Within ML-r²SCAN+rVV10 with HSE06 band edges, P4/mmm TiAlN2(001) [rock salt (100)] on Fd-3m Ag2MoO4(110) (remark: this method failed a lab check) is found to have a φ$_{Bn}$ of 1.32 eV. Within ML-r²SCAN+rVV10 with HSE06 band edges, ZrSiO$_4$(110) contacted by Mo$_3$Al$_2$C(100) (remark: this method failed a lab check) is found to have a φ$_{Bn}$ of 1.55 eV.